compound & method & hole barrier from Y$_{3}$TaO$_{7}$ into GaN [eV] \\
\hline
orthorhombic Y$_{3}$TaO$_{7}$(010) on top of cubic GaN(110) & ML-r2SCAN+rVV10 with HSE06 band edges & -0.27 \\